{"compound": "orthorhombic Pd₂Pt₃Zn₃", "space_group": "Immm", "method": "ML-r2SCAN", "ε″ (interband, 0.75 eV)": 55}
{"compound": "trigonal Li₃CaSi₈", "space_group": "P3̄m1", "method": "ML-r2SCAN", "ε″ (interband, 0.75 eV)": 8.4}
{"compound": "orthorhombic K₂V₃TeS₆", "space_group": "Amm2", "method": "ML-r2SCAN", "ε″ (interband, 0.75 eV)": 5.2}
{"compound": "tetragonal MgNi₄B₆", "space_group": "I4̄2m", "method": "ML-r2SCAN", "ε″ (interband, 0.75 eV)": 40.4}
{"compound": "Mg5Ga4Pt", "space_group": "P4/mmm", "method": "ML-r2SCAN", "ε″ (interband, 0.75 eV)": 57}
{"compound": "tetragonal Y₈ZrSc₄Nb₂Co₃", "space_group": "P4/mmm", "method": "ML-r2SCAN", "ε″ (interband, 0.75 eV)": 47.5}
{"compound": "Ti15Ir2Pt4C9", "space_group": "Pm-3m", "method": "ML-r2SCAN", "ε″ (interband, 0.75 eV)": 52}
{"compound": "orthorhombic Pd₈SrGa₂", "space_group": "Immm", "method": "ML-r2SCAN", "ε″ (interband, 0.75 eV)": 40.7}